{"compound": "monoclinic AsHF₄", "space_group": "P2₁/m", "method": "ML-r2SCAN+rVV10", "remark": "without LO-TO splitting", "highest optical phonon frequency at Γ [1/cm]": 2623}